# Surrogate-model predictions for possibly hypothetical materials (not first-principles results)

- HfMg2NbCu2Ir2 (No. 156): ML-r2SCAN energy of formation -0.40 eV/atom